Properties predicted by machine learning for possibly hypothetical materials (not calculations).

## film of ScCu2Ga on BAs (110)
ML-r2SCAN results
interface energy: 0.3 J/m²